Estimated by a model fitted to DFT

A pair made of a substitutional Sn impurity at the Hf site and a Mn interstitial defect (Sn(Hf)–Mn(i)) in monoclinic hafnia (P21/c) was studied in ML-estimated hybrid DFT (HSE06), where its Eb for Fermi level at the host's own trapped hole's level (positive means attraction) equals 0.15 eV.